Machine-learning estimates, not calculations

4H-SiC, Mn_i interstitial beside an extra, interstitial beryllium atom / ML-predicted HSE06 (remark: shallow levels aren't counted) / position of the +2/+1 level above the VBM 1.41 eV
monoclinic HfO2, yttrium replacing a hafnium atom next to an oxygen interstitial / ML-predicted HSE06 (remark: shallow levels aren't counted) / E(+1/0) − E_VBM 1.2 eV
c-BN, complex of substitutional calcium on the boron sublattice and substitutional iodine on the nitrogen sublattice / ML-predicted HSE06 (remark: shallow levels aren't counted) / ε(+2/+1) − E_V 0.39 eV
monoclinic Ga2O3, Lu on Ga's site next to O on Ga's site / ML-predicted HSE06 (remark: shallow levels aren't counted) / ε(+2/+1) above the valence band maximum 0.92 eV